# Predictions of a model fitted to DFT for real and hypothetical materials

ML-r2SCAN with HSE06 band edges run on YPtSbO6 [P-31c], interstitial F, in the growth that favours it most (remark: further charges may be stable) finished: formation energy (EF = Eg/2) = 2.36 eV
ML-r2SCAN with HSE06 band edges run on Ca2Sc2O5 [Pnma], Ni on Sc's site, in the growth that favours it most (remark: further charges may be stable) finished: formation energy (EF = Eg/2) = 0.15 eV
an ML model of the study of a defect (r2SCAN+rVV10, against HSE06's band edges) run on Ce1 P2 Zn1 [P3m1], P vacancy (remark: further charges may be stable) finished: formation energy of the defect with the Fermi level at mid-gap, under growth conditions that favour it = 1.19 eV
ML-r2SCAN+rVV10 with HSE06 band edges run on ordered Hf0.75Zr0.25S2 [R-3m], Hf-site Al, optimal growth conditions for forming the defect (remark: further charges may be stable) finished: formation energy (EF = Eg/2) = 0.97 eV
an ML model of the study of a defect (r2SCAN, against HSE06's band edges) run on PbNb2O6 [C2/c], C on O's site (remark: further charges may be stable) finished: formation energy of the defect with the Fermi level at mid-gap, under growth conditions that favour it = 3.80 eV
an ML model of the study of a defect (r2SCAN, against HSE06's band edges, with one trapped carrier's self-interaction removed) run on Ag2 Nb1 O6 Ta1 [R3], native Ta interstitial (remark: further charges may be stable) finished: formation energy of the defect with the Fermi level at mid-gap, under growth conditions that favour it = 3.49 eV
ML-r2SCAN with HSE06 band edges run on iridium(III) sulfide [Pbcn], S-site Br, optimal growth conditions for forming the defect (remark: further charges may be stable) finished: formation energy (EF = Eg/2) = 2.36 eV
ML-r2SCAN with HSE06 band edges run on Cd1 Cu2 S2 Se2 Sn1 [C2], Sn-site Ni, optimal growth conditions for forming the defect (remark: further charges may be stable) finished: formation energy (EF = Eg/2) = 1.26 eV
ML-r2SCAN with HSE06 band edges run on Ge1 Ru1 [P2_13], Ge-site Sb, optimal growth conditions for forming the defect (remark: further charges may be stable) finished: formation energy (EF = Eg/2) = 0.84 eV
ML-r2SCAN+rVV10 with HSE06 band edges run on Bi2 Mg1 Sr2 [Cmc2_1], Bi vacancy, optimal growth conditions for forming the defect (remark: further charges may be stable) finished: formation energy (EF = Eg/2) = 1.39 eV
ML-r2SCAN+rVV10 with HSE06 band edges run on At1 Bi1 Cl2 [C2/m], H interstitial defect, optimal growth conditions for forming the defect (remark: further charges may be stable) finished: formation energy (EF = Eg/2) = 1.31 eV
ML-r2SCAN with HSE06 band edges run on Cs4 Cu6 S8 Se3 Ti1 [Imm2], Cu-site Y, optimal growth conditions for forming the defect (remark: further charges may be stable) finished: formation energy (EF = Eg/2) = 2.48 eV
ML-r2SCAN+rVV10 with HSE06 band edges run on ordered Hg0.5Cd0.5Te [P-4m2], Te-site F, optimal growth conditions for forming the defect (remark: further charges may be stable) finished: formation energy (EF = Eg/2) = 1.13 eV
ML-r2SCAN with HSE06 band edges run on scandium oxide [Ia-3], Sc-site Mg, optimal growth conditions for forming the defect (remark: further charges may be stable) finished: formation energy (EF = Eg/2) = -0.08 eV
ML-r2SCAN+rVV10 with HSE06 band edges run on rhenium triiodide [P2_1/m], Pd interstitial defect, optimal growth conditions for forming the defect (remark: further charges may be stable) finished: formation energy (EF = Eg/2) = 1.08 eV
ML-r2SCAN+rVV10 with HSE06 band edges run on CsSiTe2 [C2/m], N on Te's site, in the growth that favours it most (remark: further charges may be stable) finished: formation energy (EF = Eg/2) = 3.02 eV
ML-r2SCAN with HSE06 band edges run on N3 Sr2 Ta1 [C2/c], Ta-site Ti, optimal growth conditions for forming the defect (remark: further charges may be stable) finished: formation energy (EF = Eg/2) = 0.28 eV
ML-r2SCAN with HSE06 band edges run on strontium orthotitanate [I4/mmm], Ti-site vanadium, optimal growth conditions for forming the defect (remark: further charges may be stable) finished: formation energy (EF = Eg/2) = -0.69 eV
ML-r2SCAN with HSE06 band edges run on BaSbO2I [Cmcm], Ba vacancy, in the growth that favours it most (remark: further charges may be stable) finished: formation energy (EF = Eg/2) = 0.82 eV
an ML model of the study of a defect (r2SCAN, against HSE06's band edges) run on scandium tantalate [P2/c], H interstitial defect (remark: further charges may be stable) finished: formation energy of the defect with the Fermi level at mid-gap, under growth conditions that favour it = 0.48 eV
ML-r2SCAN+rVV10 with HSE06 band edges run on As4 Ge1 Se7 [P3_121], Se on the Ge site, optimal growth conditions for forming the defect (remark: further charges may be stable) finished: formation energy (EF = Eg/2) = 0.79 eV
ML-r2SCAN with HSE06 band edges run on As4 Be1 Ge2 Zn1 [I-4], As vacancy, optimal growth conditions for forming the defect (remark: further charges may be stable) finished: formation energy (EF = Eg/2) = 1.77 eV
an ML model of the study of a defect (r2SCAN, against HSE06's band edges, with one trapped carrier's self-interaction removed) run on potassium plumbite [P-1], O-site F (remark: further charges may be stable) finished: formation energy of the defect with the Fermi level at mid-gap, under growth conditions that favour it = 0.69 eV
ML-r2SCAN with HSE06 band edges run on La1 Rb1 Te3 Zn1 [C2/m], Te-site I, optimal growth conditions for forming the defect (remark: further charges may be stable) finished: formation energy (EF = Eg/2) = 0.39 eV